# Values estimated by a neural network for materials that may not exist (not calculations)

- Si(111) covered by Ti2Pd: ML-r²SCAN with HSE06 band edges (remark: this method failed a lab check) electron barrier 0.31 eV
- AlP(001) covered by Hf2Ni: ML-r²SCAN with HSE06 band edges (remark: this method failed a lab check) electron barrier 0.50 eV
- LuB2 on GaAs(001): ML-r²SCAN with HSE06 band edges (remark: this method failed a lab check) electron barrier 0.36 eV
- InP(110) covered by Sc5Si3: ML-r²SCAN with HSE06 band edges (remark: this method failed a lab check) electron barrier 0.21 eV